ordered InSb0.5P0.5 (I-42d); ML-DD-r2SCANH with spin-orbit coupling; predicted band-gap energy 0.66 eV
Sr5TaNiMo2O12 (P21/c); ML-HSE06; predicted band-gap energy 1.02 eV
VAg2RbTe3S (C2); ML-G0W0 with spin-orbit coupling; predicted band-gap energy 1.16 eV
Ba2RbP5O15 (Pc); ML-G0W0 with spin-orbit coupling; predicted band-gap energy 8.87 eV